Estimates, from a fitted model

# ML-estimated forbidden gap [eV]; ML-estimated volume per atom [Å³]; ML-estimated bulk modulus [GPa]
KSbTi2S6 | 1.37, 23.4, 28.1
Mn0.25Pd0.75O2 | 0.78, 10.67, 134
K3Rb0.97Cs0.03Cr2O8 | 2.86, 17.33, 27.8
PdSe1.96Te0.04 [Pbca, no. 61] | 0.59, 21.4, 41.2
BaMg6O8 | 5.98, 11.20, 129
CsAsS2 | 2.63, 31.7, 12.9
H0.128Al0.512In0.13Ga0.23N | 3.75, 11.28, 163
Cu2.7Ni0.3PTe4 | 0.57, 24.9, 53
Li5GeAs3 [P21/c] | 1.16, 17.92, 37.1
P1.2As0.8Se3 | 2.06, 26.3, 17.1
CaZnSeO | 3.46, 18.87, 70
Mg0.08Ni0.92O | 3.86, 9.18, 192
K2Ti2.8Ge0.2O7 | 3.26, 13.69, 102
YAu5O8(OH)2 | 2.14, 12.16, 103
LiGa(GeS3)2 | 3.33, 21.9, 32.6
MnSe0.95Te0.05 | 2.86, 23.9, 48.9